Machine-learning estimates, not calculations

1. MoC(10-10) with a MoN(10-10) overlayer: ML-r2SCAN+rVV10 work of separation per unit area 4.27 J/m2
2. Rb2Se(111) with a LaB6(111) overlayer: ML-r2SCAN+rVV10 (remark: this method failed a lab check: work of separation) work of separation per unit area 0.8 J/m2
3. Zr2N2S(0001) with a rock-salt NbN(100) overlayer: ML-r2SCAN+rVV10 (remark: this method failed a lab check: work of separation) work of separation per unit area 2.07 J/m2
4. P4/mcc TaTe4(100) on Pm-3m TaIr3(111): ML-r2SCAN+rVV10 work of separation per unit area 1.83 J/m2